Properties predicted by machine learning for possibly hypothetical materials (not calculations):

At the ML-r²SCAN+rVV10 level, Ca4Pr3Cd2F21 in No. 62 shows a F_vib(200 K) of 31.5 meV atom⁻¹.
According to ML-r²SCAN+rVV10, Li2Tl4GaTe7Pd2 in No. 38 has a F_vib(200 K) of -24.9 meV atom⁻¹.
At the ML-r²SCAN+U level, Mg6CoNiO8 in No. 166 shows a F_vib(200 K) of 64.9 meV atom⁻¹.
At the ML-DFT (r2SCAN) level, KNiO3 in No. 38 shows a F_vib(200 K) of 51.3 meV atom⁻¹.
According to ML-r²SCAN+rVV10, C6H8CdI2N2 in No. 11 has a F_vib(200 K) of 182.2 meV atom⁻¹.
According to ML-DFT (r2SCAN), YRhTeO6 in No. 163 has a F_vib(200 K) of 63.6 meV atom⁻¹.
At the ML-DFT (r2SCAN) level, EuCu2TeMoO8 in No. 163 shows a F_vib(200 K) of 47.5 meV atom⁻¹.
At the ML-DFT (r2SCAN) level, Tl3HgZn2F9 in No. 164 shows a F_vib(200 K) of 1.5 meV atom⁻¹.
At the ML-DFT (r2SCAN) level, Ge4Cu2O in No. 227 shows a F_vib(200 K) of 13.3 meV atom⁻¹.
According to ML-r²SCAN+rVV10, SnGeS4 in P-42c has a F_vib(200 K) of 18.1 meV atom⁻¹.
At the ML-DFT (r2SCAN) level, GaTi2SiN5 in P21/c shows a F_vib(200 K) of 79.8 meV atom⁻¹.
At the ML-DFT (r2SCAN) level, Ba2HgPd2O7 in No. 113 shows a F_vib(200 K) of 35.5 meV atom⁻¹.
According to ML-DFT (r2SCAN), CaAlF5 (calcium pentafluoroaluminate) in No. 19 has a F_vib(200 K) of 50.9 meV atom⁻¹.
According to ML-DFT (r2SCAN), La2Y2InPt in P4/mmm has a F_vib(200 K) of -25.3 meV atom⁻¹.
According to ML-DFT (r2SCAN), CaTaTi6Cu6O16 in No. 1 has a F_vib(200 K) of 48.0 meV atom⁻¹.
At the ML-DFT (r2SCAN) level, Sc3MnNi2Ge3 in No. 166 shows a F_vib(200 K) of 15.5 meV atom⁻¹.
According to ML-DFT (r2SCAN), Cd2AlSbO6 in No. 14 has a F_vib(200 K) of 55.7 meV atom⁻¹.
At the ML-DFT (r2SCAN) level, Ca15PoS14 in P-3m1 shows a F_vib(200 K) of 18.4 meV atom⁻¹.
According to ML-DFT (r2SCAN), MnCo3B4 in No. 6 has a F_vib(200 K) of 68.8 meV atom⁻¹.
According to ML-DFT (r2SCAN), Cs6In2Mo3SeO21 in No. 8 has a F_vib(200 K) of 38.2 meV atom⁻¹.
At the ML-DFT (r2SCAN) level, ZrW3C4 in No. 221 shows a F_vib(200 K) of 55.4 meV atom⁻¹.
At the ML-DFT (r2SCAN) level, K2Mg3(SeO3)4 in C2/c shows a F_vib(200 K) of 51.7 meV atom⁻¹.
At the ML-DFT (r2SCAN) level, BaAl4O7 in C2/c shows a F_vib(200 K) of 75.0 meV atom⁻¹.
At the ML-DFT (r2SCAN) level, B2CdO4 in Pbca shows a F_vib(200 K) of 99.1 meV atom⁻¹.
According to ML-DFT (r2SCAN), LiCuGa2Se4 in I-4 has a F_vib(200 K) of 7.9 meV atom⁻¹.
According to ML-DFT (r2SCAN), LiGaAl3As3Se2 in Imm2 has a F_vib(200 K) of 22.2 meV atom⁻¹.
At the ML-r²SCAN+U level, Ba4FeTaS8 in No. 65 shows a F_vib(200 K) of 5.0 meV atom⁻¹.
At the ML-r²SCAN+rVV10 level, CuAs2Xe4F20 in I-4 shows a F_vib(200 K) of 28.8 meV atom⁻¹.
At the ML-r²SCAN+U level, Mg2PtF6 in No. 136 shows a F_vib(200 K) of 43.3 meV atom⁻¹.
At the ML-DFT (r2SCAN) level, Ti3Si2 in No. 127 shows a F_vib(200 K) of 42.1 meV atom⁻¹.
At the ML-DFT (r2SCAN) level, TlGdCr2O8 in C2/c shows a F_vib(200 K) of 51.1 meV atom⁻¹.
According to ML-r²SCAN+rVV10, BaCuHfTe2Se in No. 107 has a F_vib(200 K) of -17.2 meV atom⁻¹.